Estimates for ideal, clean interfaces

Task: estimate the ML-predicted r2SCAN+rVV10 result for Mo-terminated rhombohedral MoB2-structured MoB2(0001) covered by Ce(001) (remark: this method has passed no lab check, and failed one on pairs that react).
Answer: interface separation energy 3.22 J/m^2

Task: estimate the ML-predicted r2SCAN+rVV10 result for ScPt(111) (Pm-3m) covered by ZrGe(001) (Pnma).
Answer: work of separation per unit area 2.52 J/m^2

Q: What does ML-predicted r2SCAN+rVV10 give for AgCuS(110) (Cmcm) covered by Cr3C2(001) (Pnma) (remark: this method failed a lab check: work of separation)?
A: The work of separation per unit area is 2.29 J/m^2.

Q: What does ML-predicted r2SCAN+rVV10 give for Mn5Ge3(10-10) (P6_3/mcm) covered by Ni2Si(001) (Pnma)?
A: The work of separation per unit area is 3.17 J/m^2.